# Learned estimates of DFT results for real and hypothetical materials

Calculations on the interface of ZnSe₀.₆₈₇₅Te₀.₃₁₂₅ with In₀.₅Ga₀.₅P, strained to GaAs (001) with ML-HSE06+SOC (remark: this method failed a lab check) yield an electron barrier from the first layer into the second of -0.07 eV.

With ML-HSE06+SOC, we obtain for the interface of In₀.₃₇₅Ga₀.₆₂₅As₀.₉₃₇₅Sb₀.₀₆₂₅ with In₀.₅₆₂₅Al₀.₄₃₇₅As, strained to InP (001) (remark: this method failed a lab check) an electron barrier from the first layer into the second of 0.43 eV.

Calculations on the interface of Zn₀.₅Cd₀.₅Se with Zn₀.₃₁₂₅Cd₀.₆₂₅Mg₀.₀₆₂₅S₀.₆₈₇₅Se₀.₃₁₂₅, strained to Zn₀.₃₇₅Cd₀.₆₂₅Se (001) with ML-HSE06+SOC (remark: this method failed a lab check) yield an electron barrier from the first layer into the second of 0.03 eV.

Calculations on the interface of In₀.₇₅Ga₀.₂₅As₀.₄₃₇₅P₀.₅₆₂₅ with In₀.₂₅Al₀.₆₂₅Ga₀.₁₂₅As₀.₃₇₅Sb₀.₆₂₅, strained to GaAs (001) with ML-HSE06+SOC (remark: this method failed a lab check) yield an electron barrier from the first layer into the second of 0.42 eV.

With ML-HSE06+SOC, we obtain for the interface of In₀.₃₇₅Al₀.₆₂₅N with Al₀.₅Ga₀.₅N, strained to GaN (0001) (remark: this method failed a lab check) an electron barrier from the first layer into the second of 1.01 eV.

Calculations on the interface of MgSe with Al₀.₇₅Ga₀.₂₅As₀.₆₂₅P₀.₃₇₅, strained to InP (001) with ML-HSE06+SOC (remark: this method failed a lab check) yield an electron barrier from the first layer into the second of -0.41 eV.

With ML-HSE06+SOC, we obtain for Al0.875Ga0.125P0.8125Sb0.1875/Al0.9375Ga0.0625As on AlAs0.4375P0.5625(001) (remark: this method failed a lab check) an electron barrier from the first layer into the second of 0.16 eV.

With ML-HSE06+SOC, we obtain for the interface of Al₀.₈₁₂₅Ga₀.₁₈₇₅As with GaP, strained to GaAs (110) (remark: this method failed a lab check) an electron barrier from the first layer into the second of -0.07 eV.

With ML-HSE06+SOC, we obtain for the interface of In₀.₆₈₇₅Ga₀.₃₁₂₅As with In₀.₅₆₂₅Ga₀.₄₃₇₅Sb, strained to InP (001) (remark: this method failed a lab check) an electron barrier from the first layer into the second of 0.67 eV.

Calculations on the interface of Hg₀.₃₇₅Zn₀.₆₂₅S with Si₀.₅Ge₀.₅, strained to Si₀.₆₈₇₅Ge₀.₃₁₂₅ (001) with ML-HSE06+SOC (remark: this method failed a lab check) yield an electron barrier from the first layer into the second of 0.43 eV.

With ML-HSE06+SOC, we obtain for Cd0.125Zn0.875O/In0.0625Ga0.9375N on GaN(0001) (remark: this method failed a lab check) an electron barrier from the first layer into the second of 0.50 eV.

With ML-HSE06+SOC, we obtain for the interface of In₀.₃₁₂₅Al₀.₅Ga₀.₁₈₇₅As with AlSb, strained to InP (001) (remark: this method failed a lab check) an electron barrier from the first layer into the second of 0.34 eV.